Machine-learning estimates, not calculations

compound & theory & remark & work of separation (WoS) [J/m2] \\
\hline
CrSi2-type TaGe2 (10-10) on top of tetragonal ZnGeAs2 (110) & ML-predicted r2SCAN+rVV10 & this method failed a lab check: work of separation & 1.59 \\
cubic Ir (111) on top of wurtzite-stannite Cu2ZnSiS4 (010) & ML-predicted r2SCAN+rVV10 & this method failed a lab check: work of separation & 1.6 \\
hexagonal TaS2 (0001) on top of tetragonal CdGeAs2 (110) & ML-predicted r2SCAN+rVV10 & this method failed a lab check: work of separation & 0.34 \\
cubic TbHg (100) on top of hexagonal Ru (0001) & ML-predicted r2SCAN+rVV10 & - & 3.82 \\
D88 Ti5Si3 (0001) on top of cubic Nb3Sn (111) & ML-predicted r2SCAN+rVV10 & - & 4.2 \\
monoclinic CuAl (10-1) on top of β-Co (100) & ML-predicted r2SCAN+rVV10 & - & 3.65 \\
I4/mcm Ni2B(211) on Pm-3m MgAu(111) & ML-predicted r2SCAN+rVV10 & - & 2.6 \\
tetragonal Mo5Si3 (100) on top of tetragonal Ba2HfS4 (001) & ML-predicted r2SCAN+rVV10 & this method failed a lab check: work of separation & 1.49 \\
cubic TbHg (100) on top of monoclinic NdS2 (100) & ML-predicted r2SCAN+rVV10 & this method failed a lab check: work of separation & 2.22 \\
P42/mnm RuO2(100) on Immm CsS(101) & ML-predicted r2SCAN+rVV10 & this method failed a lab check: work of separation & 0.52 \\
hexagonal MgB2 (0001) on top of face-centered cubic Rh (110) & ML-predicted r2SCAN+rVV10 & - & 5 \\
Pnma SrHfO3(010) on Fd-3m ZnCr2O4(100) & ML-predicted r2SCAN+rVV10 & - & 2.26 \\